amorphous B66Hf17P17 oxide was studied in ML-r²SCAN (remark: a learned potential made the glass), where its dielectric constant κ (static) equals 5.4.
amorphous La2O3-HfO2-ZrO2 (molar ratio 30.7:39.2:30.1) was studied in ML-r²SCAN (remark: a learned potential made the glass), where its dielectric constant κ (static) equals 23.
amorphous BaO-SiO2-B2O3 (molar ratio 48.6:38.4:13) was studied in ML-r²SCAN (remark: a learned potential made the glass), where its dielectric constant κ (static) equals 10.
Within ML-r²SCAN, amorphous TiO2-Bi2O3 (molar ratio 72.6:27.4) (remark: a learned potential made the glass) is found to have a dielectric constant κ (static) of 31.